Crystal, Symmetry, System, Theory, Result
BaNb2O6, Pbcn, -, ML-r²SCAN, E 112 GPa
Na₄PbTiO₆, C2, -, ML-r²SCAN+U shifted to the HSE06 gap, Vd 19
ScY₂Al₃, P4/mmm, -, ML-r²SCAN, incompressibility K 71 GPa
RbFe2O3, Cmcm, at 300 K, ML-r²SCAN+rVV10, lattice heat diffusivity 1.5 mm²/s